# Approximate values from a learned model for possibly hypothetical materials (not simulated directly)

[ML-DFT (r2SCAN)] rhombohedral Ti₆SnN (No. 166): interband ε2 at 1.25 eV = 29.7
[ML-r²SCAN shifted to the HSE06 gap] monoclinic NaBe₂AsH₂ (No. 11): direct optical absorption onset E_onset at 10 μm⁻¹ = 4.30 eV
[ML-DFT (r2SCAN)] tetragonal Co₄InGe₆ (No. 139): absorptance averaged over the solar spectrum in the opaque limit = 48.4 %
[ML-DFT (r2SCAN)] monoclinic MnCo₂FeAl₄ (No. 8): lowest energy among non-FM spin configurations, referenced to FM = -30 meV per magnetic atom